{"compound": "LaP3O9", "space_group": "P31m", "system": "P on La's site", "method": "ML-HSE06", "remark": "further charges may be stable", "(0/+) thermodynamic transition level above the valence band edge [eV]": 1.88}
{"compound": "GeSiO4", "space_group": "P3121", "system": "Al on Ge's site", "method": "ML-r2SCAN with HSE06 band edges", "remark": "further charges may be stable", "(0/+) thermodynamic transition level above the valence band edge [eV]": 0.68}
{"compound": "AgIn2AsS2", "space_group": "I-4m2", "system": "S on the As site (SAs)", "method": "ML-HSE06", "remark": "further charges may be stable", "(0/+) thermodynamic transition level above the valence band edge [eV]": 0.77}
{"compound": "BaWO4", "space_group": "I41/a", "system": "O vacancy", "method": "ML-HSE06", "remark": "further charges may be stable", "(0/+) thermodynamic transition level above the valence band edge [eV]": 3.31}
{"compound": "HgAlAsS", "space_group": "R3m", "system": "substitutional Sn impurity at the Al site (SnAl)", "method": "ML-DD-RSH-CAM", "remark": "further charges may be stable", "(0/+) thermodynamic transition level above the valence band edge [eV]": 1.56}
{"compound": "BaMoO4", "space_group": "I41/a", "system": "Eu on Ba's site", "method": "ML-r2SCAN with HSE06 band edges", "remark": "further charges may be stable", "(0/+) thermodynamic transition level above the valence band edge [eV]": 2.83}
{"compound": "Hf7SiSe16", "space_group": "P1", "system": "Hf self-interstitial (Hf_i)", "method": "ML-HSE06", "remark": "further charges may be stable", "(0/+) thermodynamic transition level above the valence band edge [eV]": 1.32}
{"compound": "CaFe2O4-type CaCo2O4", "system": "substitutional La impurity at the Ca site (LaCa)", "method": "ML-HSE06", "remark": "further charges may be stable", "(0/+) thermodynamic transition level above the valence band edge [eV]": 2.40}
{"compound": "Ba3SiO", "space_group": "Imma", "system": "O on the Si site (OSi)", "method": "ML-DD-RSH-CAM", "remark": "further charges may be stable", "(0/+) thermodynamic transition level above the valence band edge [eV]": 0.20}
{"compound": "CdS", "space_group": "Fm-3m", "system": "substitutional Bi impurity at the Cd site (BiCd)", "method": "ML-HSE06", "remark": "further charges may be stable", "(0/+) thermodynamic transition level above the valence band edge [eV]": 1.21}
{"compound": "Ir(SO4)2", "space_group": "C2/m", "system": "O self-interstitial (O_i)", "method": "ML-HSE06", "remark": "further charges may be stable", "(0/+) thermodynamic transition level above the valence band edge [eV]": 0.59}
{"compound": "BaGeO3", "space_group": "C2/c", "system": "Sb on Ge's site", "method": "ML-HSE06", "remark": "further charges may be stable", "(0/+) thermodynamic transition level above the valence band edge [eV]": 3.12}
{"compound": "Ag2In2Se3S", "space_group": "C2", "system": "substitutional Sn impurity at the In site (SnIn)", "method": "ML-HSE06", "remark": "further charges may be stable", "(0/+) thermodynamic transition level above the valence band edge [eV]": 1.15}
{"compound": "KBi2CuS4", "space_group": "Cmc21", "system": "Co on Cu's site", "method": "ML-DD-RSH-CAM", "remark": "further charges may be stable", "(0/+) thermodynamic transition level above the valence band edge [eV]": 1.94}
{"compound": "Bi2Mo3O12", "space_group": "P21/c", "system": "S on O's site", "method": "ML-HSE06", "remark": "further charges may be stable", "(0/+) thermodynamic transition level above the valence band edge [eV]": 1.59}
{"compound": "P3N5", "space_group": "Cmcm", "system": "Se on P's site", "method": "ML-r2SCAN with HSE06 band edges", "remark": "further charges may be stable", "(0/+) thermodynamic transition level above the valence band edge [eV]": 2.42}
{"compound": "stannite-type Cu2CdGeTe4", "system": "substitutional Tm impurity at the Cd site (TmCd)", "method": "ML-HSE06", "remark": "further charges may be stable; 4f levels left out", "(0/+) thermodynamic transition level above the valence band edge [eV]": 0.69}
{"compound": "WO3", "space_group": "P-1", "system": "substitutional Cl impurity at the O site (ClO)", "method": "ML-r2SCAN with HSE06 band edges", "remark": "further charges may be stable", "(0/+) thermodynamic transition level above the valence band edge [eV]": 2.92}
{"compound": "Y4C7", "space_group": "P2_1/c", "system": "substitutional O impurity at the C site (OC)", "method": "ML-r2SCAN with HSE06 band edges", "remark": "further charges may be stable", "(0/+) thermodynamic transition level above the valence band edge [eV]": 0.73}
{"compound": "Cd2GeSiAs4", "space_group": "I-4", "system": "As-site vacancy (VAs)", "method": "ML-DD-RSH-CAM", "remark": "further charges may be stable", "(0/+) thermodynamic transition level above the valence band edge [eV]": 0.44}
{"compound": "Cu2SiSe3", "space_group": "Cc", "system": "Mg on Cu's site", "method": "ML-DD-RSH-CAM", "remark": "further charges may be stable", "(0/+) thermodynamic transition level above the valence band edge [eV]": 1.73}
{"compound": "Bi4Cu4S9", "space_group": "Pnma", "system": "substitutional In impurity at the Cu site (InCu)", "method": "ML-r2SCAN with HSE06 band edges", "remark": "further charges may be stable", "(0/+) thermodynamic transition level above the valence band edge [eV]": 1.22}
{"compound": "AgLi3SiS4", "space_group": "I4_1/a", "system": "substitutional Cu impurity at the Ag site (CuAg)", "method": "ML-r2SCAN with HSE06 band edges", "remark": "further charges may be stable", "(0/+) thermodynamic transition level above the valence band edge [eV]": 0.57}
{"compound": "CaSiN2", "space_group": "Pna21", "system": "Ca on N's site", "method": "ML-HSE06", "remark": "further charges may be stable", "(0/+) thermodynamic transition level above the valence band edge [eV]": 3.04}